Surrogate-model predictions

Q: What does ML-estimated HSE06 give for Na on the In sublattice paired with one N atom in an interstitial position at nearest-neighbour distance in c-In2O3?
A: The equilibrium binding energy at the conduction band's bottom is 0.73 eV.